Machine-learning estimates, not calculations

As_i carrying total charge +1 in SrTiO3 [I4/mcm] (tetragonal) was studied in estimated r2SCAN, where its migration energy equals 0.99 eV.